ML-HSE06 gives SrPr2AlRhO7 (P3121) (remark: 4f levels left out) an estimated energy band gap of 3.43 eV.
ML-HSE06 predicts that YAB (P3121, No. 152) has an estimated energy band gap of 7.52 eV.
ML-HSE06+D3 predicts that CdPtS8W2 (P42/mcm, No. 132) has an estimated energy band gap of 2.04 eV.
ML-HSE06 gives Al18As36EuIn16Si (Pm, No. 6) an estimated energy band gap of 0.65 eV.